Learned estimates of DFT results for known or invented materials (not calculations):

Cu₅SiO₄(BO₃)₂ (space group No. 62) by ML-r2SCAN+U → estimated band gap E_g 1.9 eV
junction between MgS₀.₁₂₅Se₀.₅₆₂₅Te₀.₃₁₂₅ and In₀.₀₆₂₅Al₀.₈₁₂₅Ga₀.₁₂₅As on a (110) Al₀.₃₁₂₅Ga₀.₆₈₇₅P substrate by ML-HSE06 + SOC (remark: this method failed a lab check) → VBM of MgS₀.₁₂₅Se₀.₅₆₂₅Te₀.₃₁₂₅ relative to In₀.₀₆₂₅Al₀.₈₁₂₅Ga₀.₁₂₅As -0.6 eV
TiPt₃ contact to β-Ga₂O₃(001) by ML-r2SCAN with HSE06 band edges (remark: this method failed a lab check) → n-type Schottky barrier 0.4 eV
ordered Cd₀.₈Zn₀.₂O (space group No. 79) by ML-DFT (PBEsol) → elastic shear modulus 49 GPa
Er₄Ni₂PdGe₄ (space group No. 12) by ML-r2SCAN meta-GGA → room-temperature resistivity 55 micro-ohm cm
MoPd24Cu2Ga10Al11 (space group P-3m1) by ML-r2SCAN meta-GGA → elastic shear modulus 43 GPa
Ba₂HgAsP (space group No. 36) by ML-r2SCAN+rVV10 → elastic shear modulus 23 GPa
junction between LaLuO₃ and BiScO₃ on a (001) BaZr₀.₅Sn₀.₅O₃ substrate by an ML model of a dielectric-dependent hybrid + SOC (remark: this method failed a lab check) → CBM of BiScO₃ relative to LaLuO₃ -2.9 eV
In0.8125Al0.125Ga0.0625As/ZnS0.625Te0.375 on GaAs(001) by ML-HSE06 + SOC (remark: this method failed a lab check) → VBM of In₀.₈₁₂₅Al₀.₁₂₅Ga₀.₀₆₂₅As relative to ZnS₀.₆₂₅Te₀.₃₇₅ 0.7 eV
junction between AgNb₀.₇₅Ta₀.₂₅O₃ and Ba₀.₅Ca₀.₅Sn₀.₂₅Ge₀.₇₅O₃ on a (001) La₀.₅Y₀.₅Al₀.₅Sc₀.₅O₃ substrate by an ML model of a dielectric-dependent hybrid + SOC (remark: this method failed a lab check) → CBM of Ba₀.₅Ca₀.₅Sn₀.₂₅Ge₀.₇₅O₃ relative to AgTa₀.₂₅Nb₀.₇₅O₃ -0.3 eV
Rb₂Sc₂Pa₂Tl₃S₁₀(210) (space group No. 62) by ML-RPBE → DFT-RPBE adsorption energy E_ads of H -0.1 eV
Sr₃LaV₃O₁₂ (space group No. 8), Sr/V site exchange, charge: 0 by ML-r2SCAN meta-GGA → swap energy ΔE_swap for two nearby atoms 5.0 eV